# Neural-network predictions for materials that may not exist

With ML-r2SCAN+rVV10, we obtain for Ge–Sb–Te–S glass (27 at.% Ge, 35 at.% Sb, 22 at.% Te and 16 at.% S) (remark: a learned potential made the glass) a gravimetric density of 5.31 g cm⁻³. Calculations on Hf5Ge3 (P63/mcm) with ML-r²SCAN yield a plasma frequency of 2.97 eV. Calculations on Ba3Ca3Zr2Ti2O14 (P-1) with ML-r²SCAN yield an ε_inf of 4.67. With ML-r²SCAN, we obtain for Si0.46La0.43B0.11Ox glass (remark: a learned potential made the glass) a DC dielectric constant of 12.5.